Machine-learning estimates:

## interface between crystalline Os3Fe and a-Al2O3
ML-r²SCAN results
remark: a learned potential made the glass
work of separation W_sep without relaxation: 1.53 J m-2

## amorphous Te58Ti16Ta13Zr13 oxide
ML-r²SCAN+rVV10 results
remark: a learned potential made the glass
density (d): 5.56 g/cm3

## amorphous 49.1Ta2O5-29.5La2O3-21.4SiO2 (mol%)
ML-r²SCAN+rVV10 results
remark: a learned potential made the glass
energy of formation ΔE_f: -3.30 eV atom⁻¹

## La2CoC4 (Ibam)
ML-r²SCAN results
shear modulus: 45.0 GPa

## BiAuSe (Pca21)
ML-r²SCAN+rVV10 results
direction-averaged phonon thermal conductivity of the isotopically pure crystal at 300 K from the Boltzmann transport equation with r2SCAN: 1.96 W/mK

## amorphous Ti90C10 alloy (2.368 g/cc)
ML-r²SCAN results
remark: a learned potential made the glass
dielectric constant κ (static): 16.5

## interface between TaNb and a-HfO2
ML-r²SCAN results
remark: a learned potential made the glass
work of separation W_sep without relaxation: 3.23 J m-2

## amorphous B47Si30Ta23 oxynitride with 25% N
ML-r²SCAN with HSE06's shift results
remark: a learned potential made the glass; this method failed a lab check
estimated Tauc-plot optical bandgap: 4.10 eV

## In2S3 (P21/m), S and In on each other's sites, charge: 0
ML-r²SCAN+rVV10 results
ΔE for site exchange of a nearby atom pair: 3.28 eV

## CaGaSb2Pd8Au3 (I4mm)
ML-r²SCAN results
plasma frequency: 3.93 eV

## KNa2Mn6Al2InSe12 (P21/c)
ML-HSE results
estimated band gap: 2.25 eV

## barium gallate (Pnma), (100) facet
ML-r²SCAN results
surface energy per unit area: 0.71 J m-2

## monolayer WS2 on NiSi2(111)
ML-r²SCAN+rVV10 results
ideal work of separation (unrelaxed): 0.35 J m-2

## cobalt monocarbide (Cmcm), (010) facet
ML-r²SCAN+rVV10 results
work function: 4.93 eV

## amorphous 49.6B2O3-40SiO2-10.4P2O5 (mol%)
ML-r²SCAN+rVV10 results
remark: a learned potential made the glass
energy of formation ΔE_f: -2.60 eV atom⁻¹

## Ce3CBi (Pm-3m)
ML-r²SCAN, quasi-harmonic to first order results
average linear CTE at 300 K (r2SCAN): 10.0 ppm/°C

## monolayer WSi2N4 on TaSe2
ML-r²SCAN+rVV10 results
ideal work of separation (unrelaxed): 0.31 J m-2

## Pd with Sn in solid solution (550 K)
ML-r²SCAN results
free energy change per solute atom on segregation from the bulk to grain boundaries: -0.25 eV

## interface between Be3Tl and a-HfO2, interfacial oxygen 4.5 nm⁻²
ML-r²SCAN results
remark: a learned potential made the glass
work of separation W_sep without relaxation: 3.64 J m-2

## AlP/GaAs1−xPx (x = 0.375) heterojunction on a (001) GaAs substrate
ML-HSE06 + SOC results
remark: this method failed a lab check
conduction band discontinuity ΔE_c (positive if higher in GaAs0.625P0.375): 0.54 eV

## Ca4B2Te2S5 (P4/mbm), at 300 K
ML-r²SCAN+rVV10 results
phonon thermal conductivity of the isotopically pure crystal: 1.50 W/mK

## Al(100)/monolayer SnS2
ML-r²SCAN+rVV10 results
ideal work of separation (unrelaxed): 7.55 J m-2

## Mg2Rh5AlSi2 (P4/mbm), (111) facet
ML-r²SCAN results
surface energy per unit area: 1.96 J m-2

## P21/m ZrSe3(001) on C2/m Lu2Si2O7(010)
ML-r²SCAN+rVV10 with HSE06 band edges results
valence band discontinuity ΔE_v (positive if higher in ZrSe3): 0.62 eV